Estimates, from a fitted model

# ML-estimated volume per atom [Å³]
Dy0.8Tb0.2MnAu3 is 18.8
Mo0.5Pd0.5 is 14.9
S8 Sc1 Ta4 is 18.6
Mn8RuS8 is 18.6
Ho2 O5 Pt1 Sr1 is 13.4
Ga1 La1 (Cmcm) is 28
Ag1 Be3 Na7 O10 W1 is 12.7
As2 Br1 F15 is 14.7
B1 F6 H6 N2 O4 P1 (Pa-3) is 10.0
Ba1 Bi1 Rb1 is 46
BaZr0.25Sn0.75F6 is 14.9
Be4 Bi16 Br16 H12 K7 O6 is 25
TiN0.776P0.194O0.23 is 10.8
GaP2H6NO8 is 9.7
C2 Co1 Sc1 is 10.4
As4 Pb3 S16 Tl6 is 26
Ba3CrN4 is 19.6
Cu1 Mg1 S4 Zn2 is 19.8
Ba1 Ge1 O15 Se3 Y2 is 14.2
La1 Ni2 O6 P1 is 11.5
Tb5V3W6O7 is 14.3
P63/mmc Hf0.95Nb0.05 is 22
P21/c Li6ScB3O9 is 9.5
Ge6 Ni7 Sm4 is 16.7